Calculated results with some random noise added

At the approximate HSE06 level, a complex of arsenic incorporated on the silicon sublattice and a carbon-site vacancy in 4H-carborundum [P6₃mc] shows a (1+/0) level relative to the valence band maximum of 1.79 eV. At the approximate HSE06 level, Au on Si's site next to Sn on Si's site in diamond cubic Si [Fd-3m] shows a (1+/0) level's depth below the conduction band minimum of 0.78 eV. At the approximate HSE06 level, W on Hf's site next to Y on Hf's site in monoclinic HfO2 [P21/c] shows a (0/1-) level relative to the valence band maximum of 3.73 eV. According to approximate HSE06, Ca on Al's site next to F on O's site in α-Al2O3 [R-3c] has a pair binding energy (Ca(Al)¹⁻ + F(O)¹⁻ ⇌ (Ca(Al)–F(O))²⁻, energy released on pairing) of 0.33 eV. According to approximate HSE06, Al on C's site next to a vacancy of C in C [Fd-3m] has a (1-/2-) level's depth below the conduction band minimum of 2.01 eV.